| Compound | Space group | Method | Electron effective mass [m_e] |
|---|---|---|---|
| FrCsSnGe2S11 | P-1 | ML-r2SCAN+rVV10 | 1.22 |
| Ba1 Cl6 Cr1 Na1 | P312, No. 149 | ML-r2SCAN+U | 14.2 |
| Al5 O12 Tm3 | Pm, No. 6 | ML-r2SCAN | 0.65 |
| NiMoAtO6 | P-4m2 | ML-r2SCAN+U | 1.66 |
| Bi2 Cu1 Mn1 O6 | C2/c, No. 15 | ML-r2SCAN+U, without spin-orbit coupling, over all directions | 1.05 |
| RbHf3AgS8 | P21/m | ML-r2SCAN+rVV10 | 0.89 |
| K3Ta3Si2O13 | P-62m | ML-r2SCAN | 0.85 |
| Na3 Sb1 Sc2 Se7 | I4̄, No. 82 | ML-HSE06 with spin-orbit coupling where it matters, over all directions | 0.67 |
| K1 O12 Pa3 Rb2 | C2/c, No. 15 | ML-r2SCAN | 16.4 |
| As1 K1 Li2 S4 | I4̄2m, No. 121 | ML-r2SCAN | 0.67 |
| InBiS3 | C2/m | ML-r2SCAN+rVV10 | 0.39 |
| Fr3 K1 O12 Rb4 Se4 | P2₁2₁2, No. 18 | ML-r2SCAN | 2.28 |